| compound | symmetry | system | functional | remark | result |
|---|---|---|---|---|---|
| CsLiSe4 | P212121 | (014) surface | ML-r2SCAN+rVV10 | - | surface energy 0.28 J/m2 |
| Fm-3m Cu(111)/I4/mcm TiSb2(101) interface | - | - | ML-r2SCAN+rVV10 | this method failed a lab check | work of separation 2.16 J/m² |
| amorphous SiO2/HfO2 with an oxide layer of 75% Lu and 25% Na | - | - | ML-r2SCAN | a learned potential made the glass; this method failed a lab check; the HfO2 is largely crystalline | threshold shift -0.691 V |
| LaPd2VO6 | P42/mcm | neutral O vacancy, O-rich | ML-r2SCAN | - | formation energy 2.96 eV |